rhombohedral calcium magnesium vanadium oxide CaMg₃VO₅ in R3m by ML-r²SCAN+U -> phonon free energy Fph(100 K) 67.4 meV atom⁻¹